Predictions of a model fitted to DFT for materials that may not exist (not first-principles results):

compound  space group  method  unscreened free-electron (Drude) plasma energy [eV]
Ti6MoAs2  P-62m  ML-r2SCAN  2.3
Ti2PtPd5  Pbam  ML-r2SCAN  2.5